Every entry in this file is a machine-learned estimate of what the listed functional would return, not a calculated or measured result. Some random noise has been added.

Entry for Ba at a site normally held by Si directly beside a single B interstitial in SiGe: ML-estimated HSE06 binding energy (separated minus paired, all defects neutral) = 2.82 eV.
If you need the pair binding energy for C substituting for Ge next to interstitial N in SiGe, ordered as zinc blende (the real alloy is random) (remark: all defects neutral), ML-estimated HSE06 gives 1.0 eV.
At the ML-estimated HSE06 level, the neutral-pair binding energy (positive when the pair is more stable than its separate neutral parts) for the nearest-neighbour pair of an interstitial Al atom and B occupying one Ge site in germanium is about 1.44 eV.
System: a single Zn atom replacing Ge and Ag occupying one Ge site on neighbouring sites in SiGe, ordered as zinc blende (the real alloy is random); functional: ML-estimated HSE06; neutral-pair binding energy (positive when the pair is more stable than its separate neutral parts): 0.4 eV.
If you need the neutral-interstitial binding energy for the vacancy-centred Se3V cluster in Ge after capturing interstitial O, ML-estimated HSE06 gives about 0.78 eV.
Using ML-estimated HSE06, we find that the incremental interstitial binding energy for the defect in Ge (Fd-3m) made by adding Hf at an interstitial site to a vacant site bordered by three Al in substitutional positions (remark: all defects neutral) is 1.7 eV.
The ML-estimated HSE06 result for the pairing energy (isolated neutral defects minus neutral pair, positive if bound) of a single Pt interstitial and an extra Ni atom between lattice sites on neighbouring sites in SiGe (F-43m) is about 0.7 eV.
[ML-estimated HSE06] The vacancy-dopant cluster binding energy (amount by which the neutral cluster lies below all its isolated neutral parts) for a single Al2SnV defect in Ge (Fd-3m) is 1.6 eV.
The value we adopt for the ML-estimated HSE06 pair binding strength (energy by which the neutral pair lies below its separate neutral constituents) of a pair of adjacent defects in silicon comprising Cu at a site normally held by Si and Sc substituting for Si is 2.0 eV.
For the defect-pair binding energy (all species neutral, positive for attraction) of the Ga-on-Ge substitution paired with the Na-on-Si substitution at nearest-neighbour distance in SiGe, ML-estimated HSE06 yields about 0.9 eV.
The ML-estimated HSE06 result for the defect-defect binding energy of substitutional H with the Zr_i defect as its nearest neighbour in germanium (remark: all defects neutral) is about 2.6 eV.
Note on Mn on the Ge sublattice and a substitutional Sr atom in adjacent positions in the Ge (Fd-3m) lattice (remark: all defects neutral): binding energy with ML-estimated HSE06 is 1.32 eV.
